Properties predicted by machine learning for materials that may not exist (not simulated directly)

Formula & Symmetry & Theory & Formation energy [eV per atom] \\
\hline
magnesium platinum gallium germanide (Mg$_{32}$Pt$_{16}$GaGe$_{15}$) & Fmm2 & ML-r2SCAN & -0.60 \\
ScZnO$_{4}$Br & C2/m & ML-r2SCAN+rVV10 & -1.71 \\